| Crystal | Space group | Case | Method | Remark | Result |
|---|---|---|---|---|---|
| HgCdS (Hg fraction 0.5)/ZnS heterojunction grown on GaAs(001) | - | - | ML-HSE06 + spin-orbit coupling | this method failed a lab check | hole barrier from the first layer into the second 0.25 eV |
| tetragonal V4Pd15Pt5Au8 | I4/mmm, tetragonal | - | ML-r2SCAN | - | plasma frequency 3.29 eV |
| a-Sr0.7Al0.3O0.84N0.21/GaN | - | - | ML-r²SCAN with hybrid band edges | a learned potential made the glass; this method failed a lab check | electron barrier 0.91 eV |
| monoclinic AsMgF7 | P2_1/m, monoclinic | - | ML-r²SCAN+U | - | formation energy -2.78 eV per atom |
| orthorhombic FeTe2 (iron ditelluride) | Pnnm, orthorhombic | platinum replacing iron (Pt(Fe)) | an ML model of the study of a defect (r²SCAN, against HSE06's band edges) | further charges may be stable | defect's formation energy in mid-gap, under the growth that favours it 0.99 eV |
| Rb7Be4In7Te8Se10 | Fmmm | - | ML-HSE06 | - | estimated band gap 2.22 eV |
| tetragonal Mg2NiPd9 | P4/mmm, tetragonal | - | ML-r2SCAN | - | estimated band gap 0.00 eV |
| TlPt on amorphous Al2O3 | - | - | ML-r2SCAN | a learned potential made the glass; this method failed a lab check | effective work function 4.10 eV |
| WSSe monolayer (S side down) in contact with Ru(10-11) | - | - | ML-r²SCAN+rVV10 | - | unrelaxed work of separation 1.58 J/m² |
| hexagonal YFe6Si6 | P6/mmm, hexagonal | - | ML-r2SCAN | - | plasma frequency 1.84 eV |
| monoclinic Sr2La6Mn3CrFe | P2, monoclinic | - | ML-r2SCAN | - | formation energy 0.12 eV per atom |
| AlGa3Ag4Te4S4 | P-1 | at 300 K | ML-r2SCAN | - | isotopically pure lattice thermal conductivity 0.55 W/(m K) |
| amorphous Mg59Zn13S28 | - | - | ML-r2SCAN | a learned potential made the glass | static dielectric constant 12.5 |
| Fm-3m HfO2(110) on I-42d AgInS2(101) | - | - | ML-r²SCAN+rVV10 | this method failed a lab check | work of separation 1.02 J/m² |
| glassy La2O3-SiO2 (27.6 mol% SiO2, balance La2O3) | - | - | ML-r²SCAN+rVV10 | a learned potential made the glass | formation energy -3.62 eV/atom |
| trigonal ordered Hf1.5Zr6.5C7 | P312, trigonal | - | ML-r2SCAN | - | shear modulus 158 GPa |
| monoclinic BiAu3S6 | C2/m, monoclinic | - | ML-r2SCAN | - | hole mass 0.71 m_e |
| glassy In2O3-SnO2-GeO2 (molar ratio 53.8:35.4:10.8) | - | - | ML-r²SCAN+rVV10 | a learned potential made the glass | Young's modulus 110 GPa |
| trigonal LiY2S3 | P-3m1, trigonal | (01-12) surface | ML-r2SCAN | - | work function 2.65 eV |
| amorphous Si35Ca29B19Al17 oxide | - | - | ML-r²SCAN with HSE06's shift | a learned potential made the glass; this method failed a lab check | estimated Tauc gap 6.61 eV |
| cubic Ac12Ge6Bi3Te11As4 | Pn-3, cubic | - | ML-r²SCAN+rVV10 | - | plasma frequency 1.47 eV |
| tetragonal MgMnGa4S8 | P-4, tetragonal | - | ML-HSE06 | - | estimated band gap 3.65 eV |
| rhombohedral PtCoO2(0001) on top of cubic BP(100) | - | - | ML-r²SCAN+rVV10 with HSE06 band edges | this method failed a lab check | electron barrier 1.23 eV |
| orthorhombic Sc2WCu3 | Cmmm, orthorhombic | (010) surface | ML-r2SCAN | - | work function 3.68 eV |